Learned estimates of DFT results for materials that may not exist:

Nb_Mo in molybdic anhydride (space group P2₁/m) was studied in ML-DD-RSH-CAM (remark: further charges may be stable), where its (0/1+) donor level above the valence band equals 2.01 eV. Y_Ca in CaPt₂S₃ (space group P4₁2₁2) was studied in ML-r²SCAN with HSE06 band edges (remark: further charges may be stable), where its (0/1+) donor level above the valence band equals 2.02 eV. Within ML-hybrid DFT (HSE06), v_Li in LiAc₂CuO₂Se₂ (space group P4̄m2) (remark: further charges may be stable) is found to have a (0/1+) donor level above the valence band of 0.02 eV. Within ML-r²SCAN with HSE06 band edges, P_Si in wurtzite-stannite Cu₂MgSiSe₄ (remark: further charges may be stable) is found to have a (0/1+) donor level above the valence band of 1.08 eV. Within ML-DD-RSH-CAM, F on Se's site in RhSbSe (space group P213) (remark: further charges may be stable) is found to have a (0/1+) donor level above the valence band of 1.01 eV. Within ML-hybrid DFT (HSE06), Mgᵢ in AgCuHgSiSe₄ (space group I4̄) (remark: further charges may be stable) is found to have a (0/1+) donor level above the valence band of 0.79 eV. Al_S in cadmium aluminum sulfide (space group Pnma) was studied in ML-DD-RSH-CAM (remark: further charges may be stable), where its (0/1+) donor level above the valence band equals 2.99 eV. Nb_Ti in hafnium titanate (space group I4₁/a) was studied in ML-r²SCAN with HSE06 band edges (remark: further charges may be stable), where its (0/1+) donor level above the valence band equals 3.95 eV. F on Te's site in BaTe2 (space group I4/mcm) was studied in ML-hybrid DFT (HSE06) (remark: further charges may be stable), where its (0/1+) donor level above the valence band equals 0.04 eV. Within ML-r²SCAN+rVV10 with HSE06 band edges, Ni on Al's site in In3AlAs4 (space group P-43m) (remark: further charges may be stable) is found to have a (0/1+) donor level above the valence band of 0.07 eV. P vacancy in SrCa2P2 (space group P-3m1) was studied in ML-r²SCAN+rVV10 with HSE06 band edges (remark: further charges may be stable), where its (0/1+) donor level above the valence band equals 2.14 eV. Within ML-hybrid DFT (HSE06), Y_Ba in BaNiO₂ (space group Cmcm) (remark: further charges may be stable) is found to have a (0/1+) donor level above the valence band of 1.73 eV. Sb vacancy in LiZnSb (space group P63mc) was studied in ML-r²SCAN with HSE06 band edges (remark: further charges may be stable), where its (0/1+) donor level above the valence band equals 0.29 eV. Hᵢ in Y₂Mo₄O₁₅ (space group P2₁/c) was studied in ML-DD-RSH-CAM (remark: further charges may be stable), where its (0/1+) donor level above the valence band equals 4.67 eV. Within ML-DD-RSH-CAM, v_O in C₃H₄ON₂S (space group P1̄) (remark: further charges may be stable) is found to have a (0/1+) donor level above the valence band of 1.16 eV. Al_Be in ZnBe₄Te₅ (space group P4₂/mmc) was studied in ML-r²SCAN with HSE06 band edges (remark: further charges may be stable), where its (0/1+) donor level above the valence band equals 1.94 eV. V_O in Na₃Zn₂AuO₆ (space group C2/m) was studied in ML-r²SCAN with HSE06 band edges (remark: further charges may be stable), where its (0/1+) donor level above the valence band equals 1.19 eV. Within ML-r²SCAN with HSE06 band edges, v_C in Be₂SiC₂ (space group Ibca) (remark: further charges may be stable) is found to have a (0/1+) donor level above the valence band of 1.52 eV. Ta on Y's site in YTaO4 (space group I41/a) was studied in ML-DD-RSH-CAM (remark: further charges may be stable), where its (0/1+) donor level above the valence band equals 6.04 eV. Within ML-r²SCAN with HSE06 band edges, Ga_Ca in Ca₂Si₂AsP₃ (space group C2) (remark: further charges may be stable) is found to have a (0/1+) donor level above the valence band of 0.93 eV. Znᵢ in BaZn₂O₃ (space group P3̄m1) was studied in ML-r²SCAN with HSE06 band edges (remark: further charges may be stable), where its (0/1+) donor level above the valence band equals 2.92 eV. Within ML-r²SCAN with HSE06 band edges, substitutional Mn on the Y site in Sr₆Y₂Al₄O₁₅ (strontium yttrium aluminum oxide) (space group C2) (remark: further charges may be stable) is found to have a (0/1+) donor level above the valence band of 1.77 eV. Hᵢ in Cu₂BeGeS₄ (space group I4̄) was studied in ML-DD-RSH-CAM (remark: further charges may be stable), where its (0/1+) donor level above the valence band equals 1.57 eV. As_S in strontium trisulfide (space group P4̄2₁m) was studied in ML-hybrid DFT (HSE06) (remark: further charges may be stable), where its (0/1+) donor level above the valence band equals 0.55 eV.